ML estimates for possibly hypothetical materials:

| formula | space group | functional | refraction index |
|---|---|---|---|
| SrMgSn2O6 | R3 | ML-HSE06, on the structure from r2SCAN+U, of the electrons alone, at long wavelengths | 1.88 |
| monoclinic F1 O1 Y1 | P2_1/c, No. 14 | ML-r2SCAN meta-GGA | 1.76 |
| hexagonal Fe1 Mn1 O6 Ta1 | P6_3mc, No. 186 | ML-HSE06 hybrid DFT | 2.43 |
| tetragonal Mo1 Np2 O12 Sc2 Sn1 | P4_2nm, No. 102 | ML-HSE06 hybrid DFT | 2.16 |
| tetragonal K1 Li1 Sn2 Te3 | P4/nmm, No. 129 | ML-r2SCAN meta-GGA | 3.91 |
| monoclinic Cu1 Ge1 S3 Sc1 | Cm, No. 8 | ML-r2SCAN meta-GGA | 3.14 |
| rhombohedral B1 Cr1 N2 | R-3m, No. 166 | ML-HSE06 hybrid DFT | 2.71 |
| trigonal Pt1 S1 Se1 | P3m1, No. 156 | ML-HSE06 hybrid DFT | 4.15 |
| KMgBe3F9 | P-6c2 | ML-HSE06 hybrid DFT | 1.360 |
| ZnCl2 | P213 | ML-PBE0, of the electrons alone, at long wavelengths | 1.667 |
| trigonal Bi2 O6 Sn1 | P312, No. 149 | ML-r2SCAN meta-GGA | 2.47 |
| tetragonal Cu1 Na2 O7 P2 | P-42_1m, No. 113 | ML-HSE06 hybrid DFT | 1.568 |
| hexagonal Ge3 Mg2 O18 Si3 Ti2 | P-6c2, No. 188 | ML-r2SCAN meta-GGA | 1.83 |
| tetragonal Al1 Au2 Sb1 Ti2 | I-42d, No. 122 | ML-HSE06 hybrid DFT | 4.59 |
| rhombohedral Cd1 Cl10 Ge2 Rb4 | R-3m, No. 166 | ML-HSE06 hybrid DFT | 1.79 |
| orthorhombic Cl7 Ga2 O1 Sb1 | Imm2, No. 44 | ML-r2SCAN meta-GGA | 1.76 |
| Ba4Mg5CoS12 | P42nm | ML-HSE06 hybrid DFT | 2.48 |
| CsPrS2 | R-3m | ML-r2SCAN and r2SCAN+rVV10 | 2.16 |
| tetragonal Cl4 Mg1 Sr1 | I4_1/a, No. 88 | ML-r2SCAN, of the electrons alone, at long wavelengths | 1.67 |
| tetragonal Ca1 Cl1 H1 | P4/nmm, No. 129 | ML-r2SCAN meta-GGA | 1.87 |
| cubic Dy2 Li1 O2 Se2 Tl1 | F-43m, No. 216 | ML-r2SCAN meta-GGA | 2.54 |
| tetragonal Nd2 O5 S2 Si2 | I4/mmm, No. 139 | ML-r2SCAN meta-GGA | 2.01 |
| monoclinic Ca3 Na2 O10 Si3 | C2/c, No. 15 | ML-r2SCAN meta-GGA | 1.621 |
| hexagonal Al1 As3 Ga2 O12 | P6_3/m, No. 176 | ML-r2SCANh, of the electrons alone, at long wavelengths | 1.72 |
| Na3(SeO4)F | P-43m | ML-HSE06 hybrid DFT | 1.455 |
| orthorhombic Ca2 O4 Sn1 | Fddd, No. 70 | ML-HSE06 hybrid DFT | 1.79 |
| Co6SiO8(TaO4)2 | C2 | ML-HSE06 hybrid DFT | 2.31 |
| monazite-type HoPO4 | - | ML-r2SCAN meta-GGA | 1.81 |
| triclinic Na4 O4 Si1 | P-1, No. 2 | ML-HSE06 hybrid DFT | 1.528 |
| Y2AlSbO7 | Imma | ML-HSE06 hybrid DFT | 1.92 |
| rhombohedral Co1 Nd3 O6 | R3, No. 146 | ML-r2SCAN+U | 2.24 |
| monoclinic La3 N8 Ta3 | Pc, No. 7 | ML-r2SCAN, of the electrons alone, at long wavelengths | 3.20 |